| formula | symmetry | method | imaginary part of the dielectric constant at a wavelength of 633 nm |
|---|---|---|---|
| ZnMgIr | #189 | ML-r2SCAN | 20.8 |
| Ti3Mn2Al | #123 | ML-r2SCAN | 33.2 |
| Sr3Y3Al2Ga4Rh3 | I-4m2 | ML-r2SCAN | 16.4 |
| Ca4RhOs3 | #123 | ML-r2SCAN | 12.0 |
| In5Se4S | Immm | ML-r2SCAN | 2.4 |
| MgTa2Pd9 | #123 | ML-r2SCAN | 39.8 |
| TiMoN | #189 | ML-r2SCAN | 30.4 |
| YAlPtC2 | #119 | ML-r2SCAN | 12.7 |